Estimates, from a fitted model

Columns: ML-estimated enthalpy of formation [eV/atom]; ML-estimated Young's modulus [GPa]
Al<sub>1.18</sub>In<sub>0.82</sub> 0.04 43.9
Mn<sub>2</sub>SO<sub>4</sub> -1.8 75
Gd<sub>2</sub>Ni<sub>2</sub>O<sub>5</sub> -2.6 173
MnRu2 -0.03 302
Mn<sub>2</sub>HgPt<sub>7</sub> -0.32 205
PrOF -4.2 153
Sn2AsS2Br3 -0.56 26.0
Na<sub>2</sub>ZnF<sub>4</sub> -2.9 60
Ga0.1Fe2.9O4 -1.7 169
TbBrO [P4/nmm] -3.3 70
La<sub>5</sub>As<sub>3</sub> -1.3 86
Fe<sub>5</sub>Si<sub>2</sub> -0.25 242
Pr<sub>9</sub>Co<sub>3</sub>WO<sub>21</sub> -3.1 143
Co<sub>3</sub>Sn<sub>7</sub> -0.11 150
Ag<sub>3</sub>As 0.03 65
Nb<sub>2</sub>MnGa -0.26 212